Estimates, from a fitted model

Columns: ML-estimated in-plane lattice constant [Å]; ML-estimated enthalpy of formation [eV/atom]; ML-estimated atomic volume [Å³/atom]; ML-estimated Young's modulus E [GPa]; ML-estimated Debye temperature θ_D [K]
AlSc2Ge2 [P4/mbm, #127]: 7.00, -0.76, 18.20, 150, 420
YPd2Al0.92Ga0.08 [P6_3/mmc, #194]: 5.012, -0.92, 18.22, 110, 270
MoTe0.64Se1.36 [P6_3/mmc, #194]: 3.358, -0.63, 21.6, 80, 240
Ti12Os4Li [Im-3, #204]: 5.946, -0.34, 15.89, 180, 370
ReLiS4 [I4_1/a, #88]: 7.46, -0.61, 20.8, 33, 220
Ni3Fe4YO12 [Pn-3, #201]: 7.71, -1.82, 9.87, 220, 570
HfCaIrH6 [F-43m]: 6.030, -0.58, 10.07, 110, 350
Al0.6NiGe0.4 [Pm-3m, #221]: 4.134, -0.52, 12.10, 150, 370